PtCuSb4 (P21/c), (001) surface by an ML model of the study of adsorption in HSE06 (starting from r2SCAN+rVV10's structures) => E_ads(S) from HSE06 0.1 eV
zinc erbium chromium selenide (ZnErCrSe4) (P3m1), (11-20) face by an ML model of the study of adsorption in HSE06+D4 (starting from r2SCAN's structures) => ΔE_ads(CO) at the HSE06-D4 level -0.9 eV
LiNaSiB3 (P-3m1), (0001) face by ML-RPBE => adsorption energy of atomic carbon at the GGA-RPBE level 4.3 eV
zirconium niobium arsenide (Zr15NbAs16) (Im-3m), (100) face by ML-RPBE => adsorption energy of atomic carbon at the GGA-RPBE level 2.8 eV
strontium nickel arsenide (SrNi2As2) (P4/nmm), (112) face by ML-DFT-r2SCAN => r²SCAN adsorption energy of H -0.3 eV
intermetallic V7Ni6 (R-3m), (10-14) face by ML-BEEF-vdW, on RPBE's structures => BEEF-vdW oxygen adsorption energy E_ads -2.5 eV
intermetallic YSc2Rh4Al (P4/mmm), (111) face by ML-RPBE => RPBE-calculated adsorption energy E_ads for H2O -0.6 eV
As5Se8 (F-43m), (100) face by an ML model of the study of adsorption in HSE06 (starting from r2SCAN's structures) => E_ads(H) from HSE06 -0.2 eV
Ni6ZnSn5 (P-6m2), (0001) surface by ML-RPBE => RPBE-calculated adsorption energy E_ads for CO -1.5 eV
magnesium vanadium iridium silicide (Mg2VIr5Si2) (P4/mbm), (211) face by ML-RPBE => adsorption energy of atomic carbon at the GGA-RPBE level 1.8 eV
LaMgZn (P-62m), (11-22) surface by ML-BEEF-vdW, on RPBE's structures => BEEF-vdW hydrogen adsorption energy E_ads -0.7 eV
Fe4In (I4/mmm), (110) surface by ML-DFT-r2SCAN => r²SCAN adsorption energy of S -2.4 eV
intermetallic FeCo2Ni (P4/mmm), (103) face by ML-RPBE => adsorption energy of atomic hydrogen at the GGA-RPBE level -0.4 eV
scandium zirconium arsenide (Sc2ZrAs2) (P4/mbm), (210) face by an ML model of the study of adsorption in HSE06+D4 (starting from r2SCAN's structures) => energy change on sulfur adsorption using the HSE06 hybrid functional with Grimme's D4 dispersion -3.7 eV
platinum telluride (Pt3Te4) (Pm-3n), (100) face by ML-DFT-r2SCAN => OH adsorption energy using the regularized-restored SCAN (r²SCAN) functional 0.7 eV
ruthenium sulfide (Ru2S5) (P-31m), (10-10) face by ML-DFT-r2SCAN => r²SCAN adsorption energy of H -0.3 eV
barium yttrium manganese oxide (BaY2MnO5) (Pnma), (001) face by ML-BEEF-vdW, on RPBE's structures => BEEF-vdW oxygen adsorption energy E_ads -0.3 eV
intermetallic NiPd3 (I4/mmm), (114) face by ML-DFT-r2SCAN => r²SCAN adsorption energy of F -0.2 eV
U3B2Ni4 (P-1), (01-1) face by ML-RPBE => adsorption energy of atomic sulfur at the GGA-RPBE level -2.6 eV
Hf3IrSi3 (C2/m), (20-1) surface by an ML model of the study of adsorption in HSE06 (starting from r2SCAN's structures) => E_ads(H) from HSE06 -0.9 eV
Ca3GeTe2 (P-3m1), (10-13) surface by ML-DFT-r2SCAN => r²SCAN adsorption energy of C 3.3 eV
silver indium gallium oxide (Ag2InGaO4) (Pbca), (001) face by an ML model of the study of adsorption in HSE06 (starting from r2SCAN+rVV10's structures) => energy of adsorption of CO from the Heyd–Scuseria–Ernzerhof (HSE06) functional -0.5 eV
intermetallic Ca6MgAl2 (Immm), (001) face by ML-DFT-r2SCAN => r²SCAN adsorption energy of F -3.3 eV
neptunium silicide (Np3Si5) (P-62m), (30-32) face by ML-RPBE => adsorption energy of atomic hydrogen at the GGA-RPBE level -0.4 eV
Sr4LiSiS4 (Pban), (010) face by an ML model of the study of adsorption in HSE06+D4 (starting from r2SCAN's structures) => energy change on oxygen adsorption using the HSE06 hybrid functional with Grimme's D4 dispersion -0.4 eV
intermetallic Ag8InBi2 (I41/amd), (112) face by ML-DFT-r2SCAN => NH3 adsorption energy using the regularized-restored SCAN (r²SCAN) functional -0.6 eV
silver manganese selenide (AgMnSe2) (R3m), (0001) face by ML-DFT-r2SCAN => r²SCAN adsorption energy of N 2.2 eV
thorium germanide (ThGe) (Pnma), (011) face by ML-BEEF-vdW, on RPBE's structures => BEEF-vdW hydrogen adsorption energy E_ads -0.4 eV
BaBe3O4 (P-62c), (10-11) surface by an ML model of the study of adsorption in HSE06 (starting from r2SCAN's structures) => energy of adsorption of NH3 from the Heyd–Scuseria–Ernzerhof (HSE06) functional -1.1 eV
SbTeO3Br (Pnma), (100) face by ML-BEEF-vdW, on RPBE's structures => BEEF-vdW hydrogen adsorption energy E_ads 0.8 eV
intermetallic Er3Mg2Zn3 (C2/m), (010) face by ML-RPBE => adsorption energy of atomic hydrogen at the GGA-RPBE level -0.7 eV
ScCoRuGe (F-43m), (100) surface by an ML model of the study of adsorption in HSE06+D4 (starting from r2SCAN's structures) => energy change on fluorine adsorption using the HSE06 hybrid functional with Grimme's D4 dispersion -2.1 eV